ML-HSE06 predicts that orthorhombic Mg2CdSn3N6 (Pna2_1) has a clamped-ion dielectric permittivity ε(∞) of 5.6.